Estimated by a model fitted to DFT

Q: What does surrogate r2SCAN+rVV10 give for a bcc W (100)/cubic Ta₃Al₂C (100) junction?
A: The work of separation is 6.27 J/m².